Surrogate-model predictions

{"compound": "cubic yttrium oxide", "space_group": "Ia-3, #206", "system": "defect pair of gallium at the oxygen position and magnesium at the yttrium position", "method": "ML-HSE06 hybrid DFT", "E_b (neutral pair from neutral constituents, isolated defects minus complex) [eV]": 3.6}
{"compound": "diamond (carbon)", "system": "defect pair of sulfur at a substitutional site and antimony at a substitutional site", "method": "ML-estimated HSE06 hybrid DFT", "E_b (S_C[2+] + Sb_C[+] -> (S_C-Sb_C)[3+], isolated defects minus complex) [eV]": -3.34}
{"compound": "4H-silicon carbide", "system": "defect pair of gallium at the carbon position and phosphorus at the silicon position", "method": "ML-HSE06 hybrid DFT", "E_b (Ga_C[-] + P_Si[+] -> (Ga_C-P_Si)[0], isolated defects minus complex) [eV]": 1.26}
{"compound": "wurtzite zinc oxide", "system": "defect pair of cadmium at the zinc position and an iron interstitial", "method": "ML-predicted HSE06 hybrid DFT", "E_b (Cd_Zn[0] + Feᵢ[2+] -> (Cd_Zn-Feᵢ)[2+], isolated defects minus complex) [eV]": 0.23}
{"compound": "cubic indium oxide", "system": "defect pair of cadmium at the indium position and an indium vacancy defect", "method": "ML-predicted HSE06 hybrid DFT", "E_b (Cd_In[0] + Vac_In[+] -> (Cd_In-Vac_In)[+], isolated defects minus complex) [eV]": 1.46}
{"compound": "β-silicon nitride", "system": "defect pair of oxygen at the nitrogen position and zinc at the silicon position", "method": "surrogate HSE06 hybrid DFT", "E_b (neutral pair from neutral constituents, isolated defects minus complex) [eV]": 5.07}
{"compound": "hexagonal gallium nitride", "system": "defect pair of a gallium vacancy defect and a sodium interstitial", "method": "surrogate HSE06 hybrid DFT", "E_b (Fermi energy at mid-gap, isolated defects minus complex) [eV]": 2.34}
{"compound": "cubic boron arsenide", "space_group": "F-43m, #216", "system": "defect pair of carbon at the arsenic position and indium at the boron position", "method": "ML-predicted HSE06 hybrid DFT", "E_b (neutral pair from neutral constituents, isolated defects minus complex) [eV]": 0.79}
{"compound": "zircon-type hafnium silicate", "system": "defect pair of germanium at the hafnium position and germanium at the silicon position", "method": "estimated HSE06 hybrid DFT", "E_b (Ge_Hf[2-] + Ge_Si[2-] -> (Ge_Hf-Ge_Si)[4-], isolated defects minus complex) [eV]": -0.69}
{"compound": "zinc blende gallium phosphide", "space_group": "F-43m, #216", "system": "defect pair of a potassium interstitial and a lithium interstitial", "method": "estimated HSE06 hybrid DFT", "E_b (Kᵢ[+] + Liᵢ[+] + 2 e⁻ -> (Kᵢ-Liᵢ)[0], isolated defects minus complex) [eV]": -0.1}
{"compound": "zinc blende indium phosphide", "space_group": "F-43m, #216", "system": "defect pair of potassium at the indium position and tungsten at the indium position", "method": "ML-HSE06 hybrid DFT", "E_b (neutral pair from neutral constituents, isolated defects minus complex) [eV]": 2.44}
{"compound": "cuprite cuprous oxide", "system": "defect pair of silver at the copper position and a carbon interstitial", "method": "estimated HSE06 hybrid DFT", "E_b (Ag_Cu[0] + Cᵢ[2+] -> (Ag_Cu-Cᵢ)[2+], isolated defects minus complex) [eV]": 0.4}
{"compound": "hexagonal La2O3", "space_group": "P-3m1", "system": "Ca on La's site next to Ta on La's site", "method": "ML-predicted HSE06 hybrid DFT", "E_b (Ca_La[0] + Ta_La[2+] -> (Ca_La-Ta_La)[2+], isolated defects minus complex) [eV]": 0.39}
{"compound": "monoclinic zirconia", "space_group": "P2₁/c, #14", "system": "defect pair of carbon at the oxygen position and rhenium at the zirconium position", "method": "surrogate HSE06 hybrid DFT", "E_b (C_O[2-] + Re_Zr[+] -> (C_O-Re_Zr)[-], isolated defects minus complex) [eV]": 1.61}
{"compound": "c-silicon", "system": "defect pair of gold at a substitutional site and tin at a substitutional site", "method": "surrogate HSE06 hybrid DFT", "E_b (Fermi energy at mid-gap, isolated defects minus complex) [eV]": 0.22}
{"compound": "monoclinic IGZO", "space_group": "P2/m, #10", "system": "defect pair of sodium at the zinc position and a nitrogen interstitial, ordered arrangement of the alloy atoms", "method": "ML-HSE06 hybrid DFT", "E_b (Na_Zn[-] + Nᵢ[2+] -> (Na_Zn-Nᵢ)[+], isolated defects minus complex) [eV]": 1.27}
{"compound": "2H-aluminum nitride", "system": "defect pair of iodine at the nitrogen position and titanium at the aluminum position", "method": "surrogate HSE06 hybrid DFT", "E_b (I_N[0] + Ti_Al[-] -> (I_N-Ti_Al)[-], isolated defects minus complex) [eV]": 1.21}
{"compound": "2H-MoS2", "space_group": "P63/mmc", "system": "vacancy of S next to interstitial Na", "method": "surrogate HSE06 hybrid DFT", "E_b (neutral pair from neutral constituents, isolated defects minus complex) [eV]": 1.42}
{"compound": "2H-tungsten diselenide", "system": "defect pair of nitrogen at the selenium position and phosphorus at the selenium position", "method": "ML-HSE06 hybrid DFT", "E_b (Fermi energy at the valence band edge, isolated defects minus complex) [eV]": 0.44}
{"compound": "orthorhombic hafnium oxide", "space_group": "Pca2₁, #29", "system": "defect pair of boron at the hafnium position and strontium at the hafnium position", "method": "estimated HSE06 hybrid DFT", "E_b (Fermi energy at mid-gap, isolated defects minus complex) [eV]": 0.55}
{"compound": "zircon (ZrSiO₄)", "system": "defect pair of aluminum at the zirconium position and tantalum at the silicon position", "method": "ML-estimated HSE06 hybrid DFT", "E_b (neutral pair from neutral constituents, isolated defects minus complex) [eV]": 5.37}
{"compound": "α-Al2O3", "space_group": "R-3c", "system": "N on O's site next to Sn on Al's site", "method": "surrogate HSE06 hybrid DFT", "E_b (N_O[+] + Sn_Al[+] -> (N_O-Sn_Al)[2+], isolated defects minus complex) [eV]": -0.09}
{"compound": "anatase (titanium dioxide)", "system": "defect pair of magnesium at the titanium position and tantalum at the titanium position", "method": "estimated HSE06 hybrid DFT", "E_b (Mg_Ti[+] + Ta_Ti[+] -> (Mg_Ti-Ta_Ti)[2+], isolated defects minus complex) [eV]": 0.02}
{"compound": "sinoite (disilicon dinitride oxide)", "system": "defect pair of boron at the silicon position and titanium at the silicon position", "method": "surrogate HSE06 hybrid DFT", "E_b (neutral pair from neutral constituents, isolated defects minus complex) [eV]": 0.39}
{"compound": "alpha-quartz silica", "space_group": "P3₂21, #154", "system": "defect pair of beryllium at the silicon position and gallium at the silicon position", "method": "estimated HSE06 hybrid DFT", "E_b (neutral pair from neutral constituents, isolated defects minus complex) [eV]": 1.52}
{"compound": "cubic cadmium telluride", "system": "defect pair of germanium at the cadmium position and selenium at the tellurium position", "method": "ML-HSE06 hybrid DFT", "E_b (Ge_Cd[2+] + Se_Te[0] -> (Ge_Cd-Se_Te)[2+], isolated defects minus complex) [eV]": 0}
{"compound": "zinc blende ZnTe", "system": "defect pair of germanium at the zinc position and a nitrogen interstitial", "method": "estimated HSE06 hybrid DFT", "E_b (neutral pair from neutral constituents, isolated defects minus complex) [eV]": 0.93}
{"compound": "CuAu-I ordered In₀.₅Ga₀.₅As", "space_group": "P-4m2, #115", "system": "defect pair of silicon at the gallium position and yttrium at the gallium position, ordered arrangement of the alloy atoms", "method": "ML-predicted HSE06 hybrid DFT", "E_b (Si_Ga[+] + Y_Ga[0] -> (Si_Ga-Y_Ga)[+], isolated defects minus complex) [eV]": 0.06}
{"compound": "β-gallium oxide", "system": "defect pair of yttrium at the gallium position and a beryllium interstitial", "method": "ML-predicted HSE06 hybrid DFT", "E_b (Y_Ga[0] + Beᵢ[0] -> (Y_Ga-Beᵢ)[0], isolated defects minus complex) [eV]": 0.21}
{"compound": "alpha-quartz germanium dioxide", "space_group": "P3₁21, #152", "system": "defect pair of iron at the germanium position and tantalum at the germanium position", "method": "ML-HSE06 hybrid DFT", "E_b (Fe_Ge[-] + Ta_Ge[+] -> (Fe_Ge-Ta_Ge)[0], isolated defects minus complex) [eV]": 1.04}
{"compound": "monoclinic ordered Hf₀.₅Zr₀.₅O₂", "space_group": "Pc, #7", "system": "defect pair of carbon at the oxygen position and rhenium at the zirconium position, ordered arrangement of the alloy atoms", "method": "ML-estimated HSE06 hybrid DFT", "E_b (C_O[0] + Re_Zr[+] -> (C_O-Re_Zr)[+], isolated defects minus complex) [eV]": 2.55}
{"compound": "diamond-cubic germanium", "space_group": "Fd-3m, #227", "system": "defect pair of zinc at a substitutional site and a copper interstitial", "method": "ML-estimated HSE06 hybrid DFT", "E_b (neutral pair from neutral constituents, isolated defects minus complex) [eV]": 1.52}